Estimates only: a machine-learned model predicted what each named method would give, and no value below is a calculation or measurement. Some random noise has been added.

The ML-estimated r2SCAN result for the relaxed work of separation (impurity left on the energetically preferred surface) of CuPd(110) on WO2(100) (tugarinovite structure) with F at an areal density of 6.3 nm^-2 trapped beneath the film (remark: not checked against measurements) is about 0.2 J/m2.
Method: ML-estimated r2SCAN+rVV10; property: relaxed adhesion energy (work per area to split the interface, minimized over which surface keeps the impurity); structure: In2O3(01-12) (corundum structure) covered first with 7.9e14 atoms/cm² of F and then with Co(0001) (remark: this method failed a lab check: a work of adhesion's change between two substrates); value: about 1.26 J/m2.
We consider the Au(001)-on-B-ended aluminium diboride-type NbB2(0001) interface carrying S at 0.33 monolayer coverage (remark: not checked against measurements), for which the ML-estimated r2SCAN relaxed work of adhesion is 0.6 J/m2.
Checked the ML-estimated r2SCAN+rVV10 relaxed separation work for the Na(110)/rock salt-type BaO(001) interface with 6.6 atoms of Cl per square nanometre (remark: this method failed a lab check: a work of adhesion's change between two substrates) and got about 0.6 J/m2.
Going by ML-estimated r2SCAN+rVV10, the relaxed separation work (lower of the values for leaving the impurity on the film or on the substrate) for Cu(111)/MgF2(110) (rutile structure) with an amount of Al equivalent to 0.36 ML between film and substrate (remark: this method failed a lab check: a work of adhesion's change between two substrates) should be about 0.79 J/m2.
The value we adopt for the ML-estimated r2SCAN work of separation after relaxation of Fe(110)/Sc2O3(110) (bixbyite structure) with 0.42 ML of Mn between film and substrate (remark: not checked against measurements) is 2.5 J/m².
For the Pt(001)-on-IrO2(110) (rutile structure) interface carrying Cl impurities at 3.0e14 cm⁻² (remark: this method has passed no lab check, and failed one on pairs that react), the film-substrate work of separation (including relaxation, with the impurity remaining on the surface where it is more stable) expected from ML-estimated r2SCAN+rVV10 is 1.6 J/m2.
Question: For the TiN(001)/TiSi-ended Ti5Si3(0001) (Mn5Si3 structure) interface with F at 1/4 monolayer coverage (remark: not checked against measurements), what is the work of separation (relaxed, with the impurity staying on whichever surface gives the lower energy) in ML-estimated r2SCAN? Answer: about 0.41 J/m².
Entry for Mo(110) bonded to X1 oxyorthosilicate-type La2SiO5(100) with an amount of Cl equivalent to 0.87 ML in between (remark: this method failed a lab check: a work of adhesion's change between two substrates): ML-estimated r2SCAN+rVV10 relaxed separation energy per unit area = 0.90 J/m².
The value we adopt for the ML-estimated r2SCAN+rVV10 relaxed interfacial work of separation of the Pd(111)/C-ended tungsten carbide-type WC(0001) boundary decorated with 3.4e14 Zr atoms per square centimetre (remark: this method has passed no lab check, and failed one on pairs that react) is about 3.1 J/m².
In the ML-estimated r2SCAN description of antifluorite-type Li2O(110) coated with NiAl(110), with Cl impurities at 1.1e15 cm⁻² at the boundary (remark: not checked against measurements), the relaxed interfacial work of separation is 0.3 J/m2.
The relaxed work of separation obtained with ML-estimated r2SCAN for an interface holding Zr impurities at 1.0e15 cm⁻² between Au(001) and spinel-type MgGa2O4(001) (remark: not checked against measurements) is 1.8 J/m².
The short answer is that the ML-estimated r2SCAN+rVV10 work of separation after relaxation for a film of Sn(100) on calcium hexaboride-type YB6(111) with an amount of S equivalent to 0.42 ML at the interface (remark: this method has passed no lab check, and failed one on pairs that react) is 0.46 J/m2.
Result for TiN(001) on La-ended X1 oxyorthosilicate-type La2SiO5(010) with H at 13.7 atoms per nm² between them (remark: not checked against measurements), ML-estimated r2SCAN level, work of separation (relaxed separated slabs minus the joined interface, per unit area, with the impurity on its preferred side): 0.5 J/m².
